Estimated by a model fitted to DFT

baddeleyite-type HfO2, nickel-sulfur pair (Ni_Hf–S_O) | surrogate HSE (remark: shallow levels aren't counted) | transition level above valence band (-2/-3): 5.11 eV
cubic diamond (C), iron-hydrogen pair (Fe_i–H_i) | ML-predicted HSE (remark: shallow levels aren't counted) | transition level above valence band (0/-1): 5.14 eV
zinc-blende Si0.5Ge0.5, silver-fluorine pair (Ag_Ge–F_i), alloy with ordered site occupancy | estimated HSE (remark: shallow levels aren't counted) | transition level above valence band (+1/0): 0.16 eV
molybdenite (MoS2) (No. 194), titanium-fluorine pair (Ti_Mo–F_i) | surrogate HSE (remark: shallow levels aren't counted) | transition level above valence band (-1/-2): 0.69 eV
AlN, sodium-yttrium pair (Na_Al–Y_Al) | ML-HSE (remark: shallow levels aren't counted) | transition level above valence band (+2/+1): 0.07 eV
zinc-blende ZnS, chlorine-iron pair (Cl_S–Fe_i) | ML-estimated HSE (remark: shallow levels aren't counted) | transition level above valence band (+2/+1): 1.57 eV
cubic Sc2O3, carbon-hafnium pair (C_O–Hf_Sc) | estimated HSE (remark: shallow levels aren't counted) | transition level above valence band (+5/+3): 2.42 eV
2H-WSe2, aluminum-titanium pair (Al_W–Ti_W) | estimated HSE (remark: shallow levels aren't counted) | transition level above valence band (0/-1): 0.25 eV
θ-Al2O3 (C2/m), Al on O's site next to Nb on Al's site | surrogate HSE (remark: shallow levels aren't counted) | transition level above valence band (0/-1): 5.09 eV
monoclinic ZrO2, copper-silicon pair (Cu_Zr–Si_Zr) | ML-estimated HSE (remark: shallow levels aren't counted) | transition level above valence band (0/-1): 1.02 eV
rutile SnO2 (No. 136), titanium-potassium pair (Ti_Sn–K_i) | ML-estimated HSE (remark: shallow levels aren't counted) | transition level above valence band (+2/+1): 0.09 eV
GaP, vacancy-manganese pair (V_P–Mn_i) | ML-predicted HSE (remark: shallow levels aren't counted) | transition level above valence band (-1/-2): 1.9 eV
zinc-blende InP (F-43m), As on In's site next to Ga on P's site | ML-HSE (remark: shallow levels aren't counted) | transition level above valence band (0/-1): 1.34 eV
beta-Si3N4 (No. 176), indium-iron pair (In_Si–Fe_i) | surrogate HSE (remark: shallow levels aren't counted) | transition level above valence band (-1/-3): 5.7 eV
tungstenite (WS2) (No. 194), niobium-strontium pair (Nb_W–Sr_W) | ML-HSE (remark: shallow levels aren't counted) | transition level above valence band (-2/-3): 1.37 eV
hexagonal La2O3 (No. 164), nickel-potassium pair (Ni_La–K_i) | ML-predicted HSE (remark: shallow levels aren't counted) | transition level above valence band (+2/+1): 0.71 eV
GaN, cadmium-tellurium pair (Cd_Ga–Te_N) | ML-HSE (remark: shallow levels aren't counted) | transition level above valence band (+3/+2): 0.07 eV
bixbyite In2O3 (Ia-3), Ca on In's site next to interstitial O | ML-predicted HSE (remark: shallow levels aren't counted) | transition level above valence band (0/-1): 1.66 eV
α-quartz SiO2, phosphorus-hydrogen pair (P_Si–H_i) | ML-HSE (remark: shallow levels aren't counted) | transition level above valence band (0/-2): 7.21 eV
InGaZnO4 (P2/m), Re on In's site next to Si on Ga's site, an ordered alloy | ML-estimated HSE (remark: shallow levels aren't counted) | transition level above valence band (+3/+2): 1.95 eV
Si, scandium-iron pair (Sc_Si–Fe_i) | ML-estimated HSE (remark: shallow levels aren't counted) | transition level above valence band (+1/0): 0.29 eV
rhombohedral perovskite AlLaO3, magnesium-nickel pair (Mg_La–Ni_i) | ML-estimated HSE (remark: shallow levels aren't counted) | transition level above valence band (0/-1): 3.78 eV
4H-SiC, magnesium-beryllium pair (Mg_C–Be_i) | ML-HSE (remark: shallow levels aren't counted) | transition level above valence band (+2/+1): 0.5 eV
tetragonal HfSiO4 (No. 141), gallium-yttrium pair (Ga_Hf–Y_Si) | estimated HSE (remark: shallow levels aren't counted) | transition level above valence band (-2/-4): 7 eV
Ge, tin-carbon pair (Sn_Ge–C_i) | ML-predicted HSE (remark: shallow levels aren't counted) | transition level above valence band (+1/0): 0.17 eV
β-Ga2O3 (No. 12), tantalum-vacancy pair (Ta_Ga–V_Ga) | ML-estimated HSE (remark: shallow levels aren't counted) | transition level above valence band (+2/+1): 0.71 eV
ZnO, tellurium-hydrogen pair (Te_O–H_i) | estimated HSE (remark: shallow levels aren't counted) | transition level above valence band (+2/+1): 0.01 eV
GaAs, chlorine-lithium pair (Cl_i–Li_i) | ML-predicted HSE (remark: shallow levels aren't counted) | transition level above valence band (+2/0): 0.41 eV
MgO, yttrium-iron pair (Y_Mg–Fe_i) | surrogate HSE (remark: shallow levels aren't counted) | transition level above valence band (0/-1): 6.34 eV
C-type Y2O3, scandium-hydrogen pair (Sc_Y–H_i) | ML-estimated HSE (remark: shallow levels aren't counted) | transition level above valence band (+1/-1): 3.58 eV
HfZrO4 (Pc), Na on Zr's site next to Y on Zr's site, an ordered alloy | estimated HSE (remark: shallow levels aren't counted) | transition level above valence band (0/-1): 0.96 eV
CdTe, iron-hydrogen pair (Fe_i–H_i) | ML-HSE (remark: shallow levels aren't counted) | transition level above valence band (+1/-1): 1.37 eV